Output of a DFT surrogate for known or invented materials (not calculations)

We ran ML-r²SCAN + SOC on rhombohedral N2NaTa (space group R-3m) and found that its spin splitting of the valence band is 0.00 meV.
When monoclinic As3GaO9 (space group P21/c) is calculated with ML-HSE06, the optical anisotropy Δn is 0.032.